compound, theory, remark, result
In0.5Ga0.5Sb/In0.1875Al0.8125Sb on In0.375Al0.625Sb(001), ML-HSE06 + spin-orbit coupling, this method failed a lab check, hole barrier from In0.5Ga0.5Sb into In0.1875Al0.8125Sb 0.35 eV
InAs0.875Sb0.125/AlSb grown on InP(001), ML-HSE06 + spin-orbit coupling, this method failed a lab check, hole barrier from InAs0.875Sb0.125 into AlSb -0.12 eV
InAs0.6875P0.3125/Al0.25Ga0.75As0.125Sb0.875 grown on InP(001), ML-HSE06 + spin-orbit coupling, this method failed a lab check, hole barrier from InAs0.6875P0.3125 into Al0.25Ga0.75As0.125Sb0.875 -0.66 eV
In0.5625Al0.4375As/Al0.5625Ga0.4375Sb grown on InP(001), ML-HSE06 + spin-orbit coupling, this method failed a lab check, hole barrier from In0.5625Al0.4375As into Al0.5625Ga0.4375Sb -0.89 eV
In0.625Al0.0625Ga0.3125As/In0.4375Al0.5625As0.8125P0.1875 grown on GaAs(001), ML-HSE06 + spin-orbit coupling, this method failed a lab check, hole barrier from In0.625Al0.0625Ga0.3125As into In0.4375Al0.5625As0.8125P0.1875 0.43 eV
In0.4375Ga0.5625As0.125P0.875/AlAs0.9375P0.0625 grown on GaAs(001), ML-HSE06 + spin-orbit coupling, this method failed a lab check, hole barrier from In0.4375Ga0.5625As0.125P0.875 into AlAs0.9375P0.0625 0.20 eV
In0.3125Ga0.6875P/AlAs0.875Sb0.125 on GaAs(001), ML-HSE06 + spin-orbit coupling, this method failed a lab check, hole barrier from In0.3125Ga0.6875P into AlAs0.875Sb0.125 -0.15 eV
In0.3125Ga0.6875As/InAs grown on InAs(001), ML-HSE06 + spin-orbit coupling, this method failed a lab check, hole barrier from In0.3125Ga0.6875As into InAs 0.24 eV
Al0.375Ga0.625As/In0.3125Al0.25Ga0.4375P grown on GaAs(001), ML-HSE06 + spin-orbit coupling, this method failed a lab check, hole barrier from Al0.375Ga0.625As into In0.3125Al0.25Ga0.4375P 0.36 eV
In0.5Ga0.5As0.9375Sb0.0625/Al0.6875Ga0.3125As0.75Sb0.25 grown on GaAs(001), ML-HSE06 + spin-orbit coupling, this method failed a lab check, hole barrier from In0.5Ga0.5As0.9375Sb0.0625 into Al0.6875Ga0.3125As0.75Sb0.25 0.22 eV
Si0.875Ge0.125/Ge grown on InP(110), ML-HSE06 + spin-orbit coupling, this method failed a lab check, hole barrier from Si0.875Ge0.125 into Ge -0.45 eV
InAs0.75P0.25/GaAs0.75Sb0.25 grown on AlSb(001), ML-HSE06 + spin-orbit coupling, this method failed a lab check, hole barrier from InAs0.75P0.25 into GaAs0.75Sb0.25 -0.47 eV
GaSb/Al0.3125Ga0.6875P0.125Sb0.875 on In0.625Al0.375As(001), ML-HSE06 + spin-orbit coupling, this method failed a lab check, hole barrier from GaSb into Al0.3125Ga0.6875P0.125Sb0.875 0.28 eV
Zn0.375Cd0.625Se/GaSb grown on InP(001), ML-HSE06 + spin-orbit coupling, this method failed a lab check, hole barrier from Zn0.375Cd0.625Se into GaSb -1.65 eV
AlAs/Al0.25Ga0.75As grown on InP(001), ML-HSE06 + spin-orbit coupling, this method failed a lab check, hole barrier from AlAs into Al0.25Ga0.75As -0.44 eV
In0.25Al0.125Ga0.625As/AlAs grown on In0.8125Al0.1875P(001), ML-HSE06 + spin-orbit coupling, this method failed a lab check, hole barrier from In0.25Al0.125Ga0.625As into AlAs 0.43 eV
In0.1875Al0.125Ga0.6875As/AlP on InP(001), ML-HSE06 + spin-orbit coupling, this method failed a lab check, hole barrier from In0.1875Al0.125Ga0.6875As into AlP 0.66 eV
InAs0.25P0.75/Hg0.375Cd0.375Mg0.25S0.625Se0.375 grown on InP(001), ML-HSE06 + spin-orbit coupling, this method failed a lab check, hole barrier from InAs0.25P0.75 into Hg0.375Cd0.375Mg0.25S0.625Se0.375 0.66 eV
Hg0.25Zn0.75S0.5625Se0.4375/ZnSe on Ge(110), ML-HSE06 + spin-orbit coupling, this method failed a lab check, hole barrier from Hg0.25Zn0.75S0.5625Se0.4375 into ZnSe -0.09 eV
In0.125Ga0.875N/Mg0.125Zn0.875O grown on GaN(0001), ML-HSE06 + spin-orbit coupling, this method failed a lab check, hole barrier from In0.125Ga0.875N into Mg0.125Zn0.875O 0.15 eV
GaAs0.875P0.125/AlP on GaSb(110), ML-HSE06 + spin-orbit coupling, this method failed a lab check, hole barrier from GaAs0.875P0.125 into AlP 0.70 eV
In0.8125Al0.1875As/GaAs0.3125Sb0.6875 grown on InAs(110), ML-HSE06 + spin-orbit coupling, this method failed a lab check, hole barrier from In0.8125Al0.1875As into GaAs0.3125Sb0.6875 -0.59 eV
In0.4375Al0.5625As/In0.625Al0.375As0.625P0.375 grown on InAs0.75P0.25(001), ML-HSE06 + spin-orbit coupling, this method failed a lab check, hole barrier from In0.4375Al0.5625As into In0.625Al0.375As0.625P0.375 0.03 eV
In0.1875Al0.8125As0.9375Sb0.0625/In0.5Al0.5As0.8125P0.1875 grown on InP(001), ML-HSE06 + spin-orbit coupling, this method failed a lab check, hole barrier from In0.1875Al0.8125As0.9375Sb0.0625 into In0.5Al0.5As0.8125P0.1875 0.06 eV